These calculated values have been blurred a little, so none is exact

| formula | symmetry | system | functional | remark | result |
|---|---|---|---|---|---|
| theta-alumina | - | pair made of O-site N and O-site F | approximate HSE06 | - | charge-state transition level (+/0) under the CBM 4.49 eV |
| alpha-quartz germanium dioxide | - | pair made of Ge-site Y and Ge-site P | approximate HSE06 | Y_Ge can rearrange into a lower defect | pair binding energy for E_F at midgap (energy cost of separating the pair) 1.62 eV |
| YOF | R-3m | Hf migration by the vacancy mechanism, rhombohedral, on Y's site, paired with a vacancy of Y, charge -2 | approximate r2SCAN | - | migration energy for two-dimensional diffusion in the (0 0 1) plane 3.34 eV |
| monoclinic hafnium oxide | P21/c, #14 | pair made of Hf-site Nb and Hf-site Ca | approximate HSE06 | - | charge-state transition level (-/2-) referenced to the VBM 4.58 eV |